Predictions of a model fitted to DFT for real and hypothetical materials (not simulated directly).

A (010)-oriented surface of Sr5BaO6 (No. 12) was studied in ML-DFT-r2SCAN, where its valence band maximum below the vacuum level equals 3.32 eV.
Within an ML model of a learned potential, non-crystalline Si0.1As0.3Sb0.08Se0.08S0.44 is found to have a density ρ of 3.16 g cm⁻³.